Rough figures, taken from calculations and perturbed at random

When the Y_Al-V_Al complex in wurtzite AlN is calculated with approximate HSE06 (remark: Y_Al–v_Al(+1) can rearrange into a lower defect; Y_Al–v_Al can rearrange into a lower defect; the host may rearrange around Y_Al–v_Al(+1)), the +1/0 level relative to the VBM is 1.11 eV.
When the nearest-neighbour configuration of substitutional F on the O site and substitutional La on the Al site in α-Al2O3 is calculated with approximate HSE06 (remark: the host may rearrange around F_O–La_Al(+3)), the energy of the +3/+2 transition above the valence band top is 0.35 eV.
We ran approximate HSE06 on a nearest-neighbor pair of Si at a Hf site and S at an O site in monoclinic HfO2 (remark: the host may rearrange around S_O–Si_Hf(+8); S_O–Si_Hf(+8) may not be converged; S_O–Si_Hf(+4) has rearranged away from the named sites; a level of S_O–Si_Hf may be missing) and found that its ε(+8/+4) referenced to the valence band edge is 0.82 eV.